1. triclinic AuBaCr2O8 (space group No. 2): ML-DFT-r2SCAN splitting between the lowest CB and the next like-spin CB 0.68 eV
2. GdYV2Se8 (space group P21/m): ML-r2SCAN+U splitting between the lowest CB and the next like-spin CB 0.04 eV
3. orthorhombic Mn3O6Ti (space group No. 61): ML-r2SCAN+U splitting between the lowest CB and the next like-spin CB 0.01 eV
4. monoclinic ordered Cs0.4Rb0.6Na2CrO4 (space group No. 6): ML-r2SCAN+U splitting between the lowest CB and the next like-spin CB 0.01 eV
5. orthorhombic Cd6O14ReScTi2 (space group No. 29): ML-DFT-r2SCAN splitting between the lowest CB and the next like-spin CB 0.04 eV
6. orthorhombic Ca4Cu2O9Sr3 (space group No. 65): ML-DFT-r2SCAN splitting between the lowest CB and the next like-spin CB 0.03 eV
7. tetragonal Li2MnNi5O8 (space group No. 91): ML-r2SCAN+rVV10 splitting between the lowest CB and the next like-spin CB 0.04 eV
8. triclinic C10H22Cl2CuN2O8S2 (space group No. 2): ML-r2SCAN+rVV10 splitting between the lowest CB and the next like-spin CB 2.47 eV